MgMoC (space group P4/nmm) by ML-r2SCAN+rVV10 → estimated bandgap 0.00 eV
RhGa deposited on GaP (001) by ML-r2SCAN meta-GGA → interface energy per unit area 1.06 J/m²
Mg3Ni5B2 (space group P4/mbm) by ML-r2SCAN meta-GGA → estimated bandgap 0.00 eV
a-GaGeTe (atomic ratio Ga:Ge:Te = 83:10:7) by ML-r2SCAN+rVV10 (remark: a learned potential made the glass) → Young's modulus E 69 GPa
Cd(MgO)2(PO4)2 (space group Fdd2), Cd diffusion via vacancies, ion charge: 2, path: the easiest by ML-HSE06 on a learned potential's paths → migration energy 1.73 eV
LiLa2VO6 (space group C2), Zr on La's site by ML-r2SCAN with HSE06 band edges (remark: further charges may be stable) → (1+/0) donor level above the valence band 3.29 eV
FeCoZr metallic glass (atomic ratio Fe:Co:Zr = 61:23:16) by ML-r2SCAN meta-GGA (remark: a learned potential made the glass) → E_form 0.02 eV per atom
PbTiI6 (space group P-3m1), interstitial Mg by an ML model of the study of a defect (r2SCAN+rVV10, against HSE06's band edges) (remark: further charges may be stable) → defect formation energy at mid-gap under the most favorable growth conditions 0.06 eV
WAlSi2 (space group P42/mnm), (211) face by ML-r2SCAN meta-GGA → electron work function 4.49 eV
Ca4Ta2O9 (space group P21/c), Ti on Ta's site, in the growth that favours it most by ML-r2SCAN with HSE06 band edges (remark: further charges may be stable) → defect formation enthalpy with the Fermi energy at midgap 0.04 eV
Cs3KRb2Fe3I4Br8 (space group C2/m) by ML-HSE06 hybrid DFT → estimated bandgap 3.38 eV
Re (0001)/PbWO4 (001) by ML-r2SCAN+rVV10 with HSE06 band edges → E_c − E_F at the interface 1.53 eV
film of crystalline MoAlC2 on a-ZrO2, interfacial oxygen 7 nm⁻² by ML-r2SCAN meta-GGA (remark: a learned potential made the glass; this method failed a lab check) → effective work function 4.13 eV
Cr(110) on MgB2(10−11) (aluminium diboride structure) by ML-r2SCAN+rVV10 (remark: this method failed a lab check) → ideal work of separation (W_sep) 3.40 J/m²
R-3m SrZrN2 (10-14) covered by Fd-3m ZnGa2O4 (110), lattice match 2 by ML-r2SCAN+rVV10 with HSE06 band edges → VBM of the film relative to the substrate -3.07 eV
Ni34Zn12C11 (space group P4/mmm), (001) face by ML-RPBE → DFT-RPBE HCOO adsorption energy -1.03 eV
ordered Fe3Ge0.5Si0.5 (space group P4/mmm) by ML-DFT (PBEsol) → intrinsic resistivity at 300 K 24.2 uOhm cm
Rb3CdZn2F9 (space group P-3m1) by ML-r2SCAN meta-GGA → hole effective mass m_p* 1.61 mₑ
NiV4(PO4)6 (space group P-1) by ML-r2SCAN+U → modulus of rigidity 62 GPa
C5H9NO2 (space group P212121), (100) surface by ML-r2SCAN+rVV10 → valence band maximum below the vacuum level 5.63 eV
Ba2Pd3Bi5 (space group Ibam), (112) face by ML-r2SCAN+rVV10 → surface formation energy 0.69 J/m²
amorphous Si62Ta38 oxynitride with 8% N by ML-r2SCAN meta-GGA (remark: a learned potential made the glass) → E_form -2.74 eV per atom
Ca4Co5Pt6 (space group Cmc21) by ML-r2SCAN meta-GGA → estimated bandgap 0.00 eV
a-Ta–Si–O (19 at.% Ta, 11.2 at.% Si and 69.8 at.% O) by ML-r2SCAN meta-GGA (remark: a learned potential made the glass) → E_form -2.92 eV per atom